Estimates for ideal, clean interfaces

ML-predicted r2SCAN+rVV10 predicts that sillenite bismuth silicon oxide (100) deposited on tetragonal zinc diphosphide (001) has a W_sep of 0.9 J/m2.

ML-predicted r2SCAN+rVV10 gives rhombohedral Ge4As2Te7(0001) deposited on palmierite-type Ba3P2O8(0001) a W_sep of 0.3 J/m2.

ML-predicted r2SCAN+rVV10 predicts that P-4m2 AlInAs2(112) [zincblende (110)] on Cmc21 Sr2Nb2O7(010) has a W_sep of 0.9 J/m2.

ML-predicted r2SCAN+rVV10 predicts that rutile ruthenium dioxide (100) deposited on monoclinic lead sesquioxide (100) (remark: this method failed a lab check: work of separation) has a W_sep of 1.1 J/m2.

ML-predicted r2SCAN+rVV10 predicts that F-43m NiMnSb(100) on P21/m HfSe3(001) (remark: this method failed a lab check: work of separation) has a W_sep of 1.4 J/m2.

ML-predicted r2SCAN+rVV10 predicts that orthorhombic zinc silicon nitride (010) deposited on tetragonal zirconia(100) has a W_sep of 1.7 J/m2.

ML-predicted r2SCAN+rVV10 predicts that monoclinic magnesium metavanadate (001) deposited on tetragonal manganese(II) fluoride (100) has a W_sep of 0.7 J/m2.

ML-predicted r2SCAN+rVV10 predicts that Fm-3m Co(100) on P-31c Ti3O(0001) has a W_sep of 5.3 J/m2.

ML-predicted r2SCAN+rVV10 predicts that the platinum(111)–hafnium germanate (001) interface (remark: this method failed a lab check: a work of adhesion's change between two substrates) has a W_sep of 1.1 J/m2.

ML-predicted r2SCAN+rVV10 predicts that cubic YZn(100) deposited on orthorhombic LaOS(110) (remark: this method failed a lab check: work of separation) has a W_sep of 3 J/m2.

ML-predicted r2SCAN+rVV10 predicts that trigonal titanium diselenide (0001) deposited on orthorhombic thallium fluoride (100) (remark: this method failed a lab check: work of separation) has a W_sep of 0.3 J/m2.

ML-predicted r2SCAN+rVV10 predicts that Pmmn CuTe(001) on Imm2 Cu2GeTe3(010) has a W_sep of 0.3 J/m2.

ML-predicted r2SCAN+rVV10 gives hexagonal YCu5(10-10) deposited on tetragonal niobium arsenide (103) a W_sep of 2.5 J/m2.

ML-predicted r2SCAN+rVV10 predicts that the cobalt aluminide (110)–thorium dioxide (111) interface (remark: this method failed a lab check: a work of adhesion's change between two substrates) has a W_sep of 1.1 J/m2.

ML-predicted r2SCAN+rVV10 predicts that trigonal Ti3O(10-10) deposited on trigonal IrGe4(0001) has a W_sep of 3.5 J/m2.

ML-predicted r2SCAN+rVV10 predicts that cubic lanthanum antimonide (100) deposited on tetragonal zinc fluoride (100) (remark: this method failed a lab check: work of separation) has a W_sep of 1.2 J/m2.

ML-predicted r2SCAN+rVV10 gives bcc tungsten(111) deposited on rhombohedral KLaO2(0001) (remark: this method failed a lab check: work of separation) a W_sep of 0.4 J/m2.

ML-predicted r2SCAN+rVV10 gives bcc niobium(110) deposited on rhombohedral bismuth telluride (0001) (remark: this method failed a lab check: work of separation) a W_sep of 2.1 J/m2.

ML-predicted r2SCAN+rVV10 predicts that C15 ScNi2(100) deposited on orthorhombic ruthenium diboride (001) has a W_sep of 4.7 J/m2.

ML-predicted r2SCAN+rVV10 predicts that tetragonal bismuth oxyselenide (101) deposited on rhombohedral Ca2PI(0001) has a W_sep of 0.2 J/m2.

ML-predicted r2SCAN+rVV10 predicts that cubic magnesium stannide (110) deposited on tetragonal tin dioxide (110) has a W_sep of 2 J/m2.

ML-predicted r2SCAN+rVV10 gives cubic lithium bromide (110) deposited on cubic ruthenium disulfide (100) a W_sep of 0.7 J/m2.

ML-predicted r2SCAN+rVV10 predicts that Cmcm ScGe2(010) on Fm-3m CaF2(110) (remark: this method failed a lab check: work of separation) has a W_sep of 1.2 J/m2.

ML-predicted r2SCAN+rVV10 predicts that the Cu3Au(111)–lithium phosphate (110) interface (remark: this method failed a lab check: a work of adhesion's change between two substrates) has a W_sep of 0.6 J/m2.